Learned estimates of DFT results (not first-principles results)

compound; method; remark; ε(0)
amorphous Al57Si26Bi17 oxide; ML-r2SCAN meta-GGA; a learned potential made the glass; 9.2